- KTbTe3Mo6Se13 [#57]: ML-r²SCAN with spin–orbit coupling (remark: 4f levels left out) electronic band gap at the r2SCAN+SOC level 0.98 eV
- C8H14SrO12 [#1]: ML-r²SCAN with spin–orbit coupling electronic band gap at the r2SCAN+SOC level 5.19 eV
- Sn7H10Te2 [#42]: ML-r²SCAN with spin–orbit coupling electronic band gap at the r2SCAN+SOC level 1.12 eV
- C20H15OPPu2 [P-1]: ML-r²SCAN with spin–orbit coupling electronic band gap at the r2SCAN+SOC level 1.15 eV
- MgGa2SiAs4 [I-4]: ML-r²SCAN with spin–orbit coupling electronic band gap at the r2SCAN+SOC level 1.32 eV
- K3TlTi2S6 (potassium thallium titanium sulfide) [#12]: ML-r²SCAN with spin–orbit coupling electronic band gap at the r2SCAN+SOC level 0.92 eV
- KMoTe2 (potassium molybdenum telluride) [#2]: ML-r²SCAN with spin–orbit coupling electronic band gap at the r2SCAN+SOC level 0.72 eV
- B2H3AgN3O4Re [#2]: ML-r²SCAN with spin–orbit coupling electronic band gap at the r2SCAN+SOC level 2.67 eV